Estimates, from a fitted model

# ML-estimated elastic constant C13 [GPa]; ML-estimated modulus of rigidity [GPa]; ML-estimated melting point [K]; ML-estimated ΔH_f [eV/atom]
AlN$_{0.98}$O$_{0.02}$: 109 131 2858 -1.67
MgGe$_{2}$ (P6$_{3}$/mmc): 30.4 25.6 895 -0.12
CaNi$_{2}$P$_{2}$C: 76 64 1396 -0.58
Be$_{2}$TiSe$_{4}$: 25.2 29.7 1373 -1.03
F$_{0.4}$H$_{1.6}$: 2.01 2.58 77.4 -0.47
CsCdI$_{3}$: 8.3 6.6 709 -1.18
SrGeF6: 18.2 20.4 888 -3.33
NiBaF6: 31.2 23.8 890 -2.65
F$_{2}$: 2.73 3.52 78.0 -0.22
Sn$_{0.8}$In$_{0.2}$Hg: 39.2 8.9 420 -0.03
MgIn5Pd: 45.3 24.6 776 -0.32
Ni$_{2}$ScAs$_{2}$C: 104 55 1387 -0.48